Surrogate-model predictions

ML-predicted HSE06 run on 4H-SiC, Ru in place of one Si atom next to an extra, interstitial F atom (remark: shallow levels aren't counted) finished: energy of the 0/-1 transition below the conduction band bottom = 1.09 eV
ML-estimated HSE06 run on bixbyite Y2O3, interstitial O beside an extra, interstitial Co atom (remark: shallow levels aren't counted) finished: 0/-1 transition level relative to the CBM (downward) = 2.57 eV
estimated HSE06 run on α-GaN, Na on the Ga site next to an extra, interstitial C atom (remark: shallow levels aren't counted) finished: energy of the +1/0 transition below the conduction band bottom = 2.73 eV
surrogate HSE06 run on m-HfO2, nearest-neighbour configuration of the B-on-Hf substitution and one Si atom in place of a host Hf atom (remark: shallow levels aren't counted) finished: charge transition level (-3/-4) below the conduction band minimum = 0.13 eV